glassy hafnium germanium oxynitride (Hf0.65Ge0.35O1.405N0.396) / ML-r2SCAN (remark: a learned potential made the glass) / static relative permittivity εr 16.8
amorphous Sc$_{0.58}$Nb$_{0.42}$O$_{x}$N$_{y}$ (N/(N+O) = 0.49) / ML-r2SCAN (remark: a learned potential made the glass) / static relative permittivity εr 28.4
glassy Al0.42Zr0.39Ta0.19O1.89 / ML-r2SCAN (remark: a learned potential made the glass) / static relative permittivity εr 16.4
glassy Si0.62Y0.23Al0.15O1.81 / ML-r2SCAN (remark: a learned potential made the glass) / static relative permittivity εr 7.20
glassy La0.31In0.29Si0.26Zn0.14O1.56 / ML-r2SCAN (remark: a learned potential made the glass) / static relative permittivity εr 15.3
glassy Hf0.56Mg0.41Sc0.03O1.58 / ML-r2SCAN (remark: a learned potential made the glass) / static relative permittivity εr 16.4
glassy Si0.76Li0.24Ox / ML-r2SCAN (remark: a learned potential made the glass) / static relative permittivity εr 4.91
glassy Ge0.98Ta0.02Ox / ML-r2SCAN (remark: a learned potential made the glass) / static relative permittivity εr 5.78